formula, space group, case, theory, result
KInSe2, Fdd2, temperature: 300, ML-r2SCAN meta-GGA, mean lattice thermal conductivity with one isotope of each element at 300 K by the Boltzmann equation in r2SCAN 0.5 W/(m K)
HgZnO2, Pna21, -, ML-r2SCAN meta-GGA, mean lattice thermal conductivity with one isotope of each element at 300 K by the Boltzmann equation in r2SCAN 1.5 W/(m K)
Tl2Te3, Pnma, -, ML-r2SCAN+rVV10, mean lattice thermal conductivity with one isotope of each element at 300 K by the Boltzmann equation in r2SCAN 0.3 W/(m K)
nickel chloride (NiCl₂), R-3m, T = 300 K, ML-r2SCAN+U+rVV10, isotopically pure lattice thermal conductivity 12 W/(m K)
Al₂Sr₂SiO₇, P2₁, -, ML-r2SCAN meta-GGA, mean lattice thermal conductivity with one isotope of each element at 300 K by the Boltzmann equation in r2SCAN 4 W/(m K)
Ca2CrOsO6, P21/c, at 300 K, ML-r2SCAN+U, isotopically pure lattice thermal conductivity 8 W/(m K)
WSc₂O₆, P4₂/mnm, -, ML-r2SCAN meta-GGA, mean lattice thermal conductivity with one isotope of each element at 300 K by the Boltzmann equation in r2SCAN 10 W/(m K)
chalcopyrite lithium aluminum telluride, -, temperature: 300, ML-r2SCAN+rVV10, mean lattice thermal conductivity with one isotope of each element at 300 K by the Boltzmann equation in r2SCAN 7 W/(m K)
Cu₈BeSi₃S₁₂, Ima2, -, ML-r2SCAN+rVV10, mean lattice thermal conductivity with one isotope of each element at 300 K by the Boltzmann equation in r2SCAN 4 W/(m K)
PbVO₆P, P2₁/c, T = 300 K, ML-r2SCAN meta-GGA, isotopically pure lattice thermal conductivity 1.5 W/(m K)
GeNbP₃O₁₂, R3c, T = 300 K, ML-r2SCAN meta-GGA, isotopically pure lattice thermal conductivity 1.9 W/(m K)
MoNa₄Se₅, P-1, temperature: 300, ML-r2SCAN+rVV10, mean lattice thermal conductivity with one isotope of each element at 300 K by the Boltzmann equation in r2SCAN 0.8 W/(m K)
Mg₂SeO, P-4m2, T = 300 K, ML-r2SCAN meta-GGA, isotopically pure lattice thermal conductivity 20 W/(m K)
lutetium scandate (LuScO₃), P4/n, T = 300 K, ML-r2SCAN meta-GGA, isotopically pure lattice thermal conductivity 3 W/(m K)
TiCu₁₆Y₇O₃₂, P1, T = 300 K, ML-r2SCAN+U, isotopically pure lattice thermal conductivity 8 W/(m K)
CoAgF₄, P2₁/c, T = 300 K, ML-r2SCAN+U, isotopically pure lattice thermal conductivity 1.5 W/(m K)
Ca3Sc2PF15, P4/mbm, -, ML-r2SCAN meta-GGA, mean lattice thermal conductivity with one isotope of each element at 300 K by the Boltzmann equation in r2SCAN 1.6 W/(m K)
barium oxide (BaO), Pbcm, -, ML-r2SCAN+rVV10, mean lattice thermal conductivity with one isotope of each element at 300 K by the Boltzmann equation in r2SCAN 2.8 W/(m K)
Cu₁₅Dy₂Cs₃P₂S₁₇, P-1, T = 300 K, ML-r2SCAN+rVV10, isotopically pure lattice thermal conductivity 0.6 W/(m K)
UTm₂O₆, Immm, -, ML-r2SCAN meta-GGA, mean lattice thermal conductivity with one isotope of each element at 300 K by the Boltzmann equation in r2SCAN 8 W/(m K)
SrPuP₂O₈, C2/m, T = 300 K, ML-r2SCAN+U+rVV10, isotopically pure lattice thermal conductivity 2.3 W/(m K)
Zr₂ThGeO₈, Cm, temperature: 300, ML-r2SCAN meta-GGA, mean lattice thermal conductivity with one isotope of each element at 300 K by the Boltzmann equation in r2SCAN 2.8 W/(m K)
In₅ZnSc₃Li₆Se₁₆, C2/m, -, ML-r2SCAN+rVV10, mean lattice thermal conductivity with one isotope of each element at 300 K by the Boltzmann equation in r2SCAN 1.4 W/(m K)
YAcO₃, P2₁/m, T = 300 K, ML-r2SCAN meta-GGA, isotopically pure lattice thermal conductivity 6 W/(m K)